Estimates, from a fitted model

For each compound: ML-estimated heat conductivity [W m⁻¹ K⁻¹]; ML-estimated Debye temperature θ_D [K]; ML-estimated energy of formation [eV/atom]; ML-estimated bulk modulus [GPa]; ML-estimated highest zone-centre phonon frequency [cm⁻¹]
Cd$_{0.92}$Ca$_{0.08}$F$_{2}$ = 2.52 324 -2.57 98 380
As4SiTe4 = 0.92 202 -0.09 35.6 300
Pb$_{0.4}$Ca$_{0.3}$Sr$_{0.282}$Cd$_{0.018}$MoO$_{4}$ = 1.78 312 -2.28 73 900
BaK2Se4Sn = 0.92 170 -1.36 20.2 250
BiPSe$_{2}$O = 0.88 176 -0.68 32.8 860
K$_{2}$Zn$_{5}$P$_{4}$ = 2.48 318 -0.49 45.6 320
Al4S3 = 3.26 443 -0.89 55 450
La$_{7}$Ag$_{3}$O$_{12}$ = 2.66 289 -2.95 95 560
LaTlSe$_{2}$ = 1.07 171 -1.58 35.7 150
BeAl$_{1.98}$Cr$_{0.02}$O$_{4}$ = 28.6 1045 -3.42 243 900
Na3CuPCS7 = 0.86 248 -0.68 23.5 1100
NdZn$_{13}$ = 35.4 359 -0.21 85 250
CoNiSb = 22.8 322 -0.17 143 260
CaCu$_{2}$As$_{2}$ = 15.2 281 -0.58 74 220
Ag3SiAs7 = 0.90 235 -0.04 61 400
Sn$_{3}$BrS$_{4}$F$_{3}$ = 1.19 190 -1.24 20.5 490
LiGa2AgO4 = 4.47 402 -1.85 126 720
Ni$_{3}$Ga$_{2}$ = 24.3 380 -0.39 162 290
PbMo$_{0.91}$W$_{0.09}$O$_{4}$ = 1.48 241 -1.81 62 910
cubic KYZr$_{2}$O$_{6}$ (#221) = 3.74 569 -3.57 152 780
InSiS$_{3}$ = 1.61 248 -0.77 36.0 610
Sn$_{2}$SeBr$_{2}$ = 0.56 156 -0.66 23.9 180
CeCd$_{4}$SnP$_{5}$ = 1.89 257 -0.45 65 330
Li$_{2}$ZrSeO$_{6}$ = 3.56 585 -2.22 119 860
cubic SiZn$_{2}$ (#225) = 12.2 404 -0.05 77 250
Ge0.6Tl0.4 = 7.3 158 0.08 48.5 190
KCdBr$_{3}$ = 0.56 155 -1.48 20.2 190
Si$_{0.8}$Sn$_{0.2}$O$_{2}$ = 5.2 562 -2.87 81 1200
Tl$_{6}$MnSe$_{4}$ = 0.466 114 -0.44 24.6 190
chalcopyrite MgSnP$_{2}$ = 8.0 345 -0.42 63 370
BeAl1.99Cr0.01O4 (Pnma) = 30.3 1058 -3.43 247 900
Li0.86Ag0.14InSe2 (Pna21) = 2.13 213 -0.90 34.7 340